ML estimates for known or invented materials (not calculations).

ML-DFT-r2SCAN run on film of Ti2AlC on ZnO(10-10) finished: interface energy E_int = -3.30 J/m^2
ML-DFT-r2SCAN run on film of Sn on ZnS(001) finished: interface energy E_int = 0.56 J/m^2
ML-DFT-r2SCAN run on film of NbIr3 on CdS(10-10) finished: interface energy E_int = 1.46 J/m^2
ML-DFT-r2SCAN run on film of YZn3 on AlGaN2(0001) finished: interface energy E_int = 0.68 J/m^2
ML-DFT-r2SCAN run on Pt3Zn on AlGaAs2(001) finished: interface energy E_int = -0.06 J/m^2
ML-DFT-r2SCAN run on film of CaGe2 on ZnO(000-1) finished: interface energy E_int = -2.36 J/m^2
ML-DFT-r2SCAN run on Hf5Si3 on Si(111), with segregated Ir finished: interface energy E_int = 0.36 J/m^2
ML-DFT-r2SCAN run on film of ZrH on 6H-SiC(0001) finished: interface energy E_int = 1.15 J/m^2
ML-DFT-r2SCAN run on Ta5B6 on SiGe(001) finished: interface energy E_int = 1.70 J/m^2
ML-DFT-r2SCAN run on RuSb on Si(001), with segregated Pt finished: interface energy E_int = -0.17 J/m^2
ML-DFT-r2SCAN run on RhGa on Si(111), with segregated Se finished: interface energy E_int = 0.33 J/m^2
ML-DFT-r2SCAN run on film of MoP on InAlAs2(001) finished: interface energy E_int = 1.36 J/m^2
ML-DFT-r2SCAN run on Ni2B on N-terminated diamond(111) finished: interface energy E_int = 5.03 J/m^2
ML-DFT-r2SCAN run on film of IrGe on In2AsP(110) finished: interface energy E_int = 0.80 J/m^2
ML-DFT-r2SCAN run on film of PtAl2 on BeTe(001) finished: interface energy E_int = 1.01 J/m^2
ML-DFT-r2SCAN run on film of ScNi2Ga on BP(001) finished: interface energy E_int = 0.57 J/m^2